Q: What does an ML model of a dielectric-dependent hybrid + spin-orbit coupling give for the β-(Al0.75In0.25)2O3–β-Al0.75In0.5Ga0.75O3 heterointerface on β-Al0.25Ga1.75O3(010) (remark: this method failed a lab check)?
A: The valence band step from β-Al0.75In0.5Ga0.75O3 to β-Al1.5In0.5O3 is -0.3 eV.

Q: What does an ML model of a dielectric-dependent hybrid + spin-orbit coupling give for the Ba0.5Ca0.5Hf0.25Ti0.75O3–BaTiO3 heterointerface on PbSnO3(001) (remark: this method failed a lab check)?
A: The valence band step from BaTiO3 to Ba0.5Ca0.5Hf0.25Ti0.75O3 is -0.3 eV.

Q: What does an ML model of a dielectric-dependent hybrid + spin-orbit coupling give for the YLuO3–BaHf0.5Sn0.5O3 heterointerface on Ba0.5Ca0.5Sn0.75Ti0.25O3(001) (remark: this method failed a lab check)?
A: The valence band step from BaHf0.5Sn0.5O3 to YLuO3 is 1.0 eV.

Task: estimate the ML model of a dielectric-dependent hybrid + spin-orbit coupling result for the BaTiO3–KTa0.5Nb0.5O3 heterointerface on PbHfO3(001) (remark: this method failed a lab check).
Answer: valence band step from KTa0.5Nb0.5O3 to BaTiO3 0.2 eV

Q: What does an ML model of a dielectric-dependent hybrid + spin-orbit coupling give for the NaSbO3–BiAl0.25Sc0.75O3 heterointerface on SrTiO3(001) (remark: this method failed a lab check)?
A: The valence band step from BiAl0.25Sc0.75O3 to NaSbO3 is -1.7 eV.

Task: estimate the ML model of a dielectric-dependent hybrid + spin-orbit coupling result for the YScO3–SrSnO3 heterointerface on PrScO3(001) (remark: this method failed a lab check).
Answer: valence band step from SrSnO3 to YScO3 0.8 eV

Task: estimate the ML model of a dielectric-dependent hybrid + spin-orbit coupling result for the BaSn0.25Ti0.75O3–BiGa0.25Sc0.75O3 heterointerface on La0.5Bi0.5In0.5Y0.5O3(001) (remark: this method failed a lab check).
Answer: valence band step from BiGa0.25Sc0.75O3 to BaSn0.25Ti0.75O3 -0.6 eV

Task: estimate the ML model of a dielectric-dependent hybrid + spin-orbit coupling result for the Ba0.5Sr0.5TiO3–K0.5Ag0.5Ta0.5Sb0.5O3 heterointerface on PbSn0.5Ti0.5O3(001) (remark: this method failed a lab check).
Answer: valence band step from K0.5Ag0.5Ta0.5Sb0.5O3 to Ba0.5Sr0.5TiO3 0.4 eV